Estimates, from a fitted model

compound | ML-estimated c lattice parameter [Å]
Pt(P2Pd3)2 (P-6m2, hexagonal): 4.32
Rb2SeBr6 (P4/mnc, tetragonal): 10.4
R-3 Mg0.975Ti0.016Si0.53O3.471: 9.9
Pr1.05Nd0.35Sr0.8Ca0.8Mn2O7 (I4/mmm, tetragonal): 14.8
Mg0.4Al0.6B2 (P6/mmm, hexagonal): 4.54
P63/mmc Ba6Li2Cr2Ru2O17: 17.6
Eu0.98Sr0.02Ag0.95TeF (P4/nmm, tetragonal): 9.9
Ba2ZnO2Br2 (I4/mmm, tetragonal): 20.8
BaBiFeCuO5 (P4mm, tetragonal): 8.1
CaSn4FeO10 (P4/ncc, tetragonal): 11.3
R-3 V3CuS6: 12.3
Na1.4Li0.6Ti2Sb2O (I4/mmm, tetragonal): 17.2
Li1.6Cu0.4PrGe2 (I4/mmm, tetragonal): 10.7
CaNb2V2O11 (R-3m, rhombohedral): 11.0
Rh5Mn2B6 (R-3m, rhombohedral): 6.9
R-3m ScHO: 11.5